ML-r2SCAN+rVV10 predicts that RhBr2I (Fddd) has a hole mass of 2.27 m_e.
ML-r2SCAN meta-GGA gives NbF2 (P63/mmc) an estimated band gap of 0.85 eV.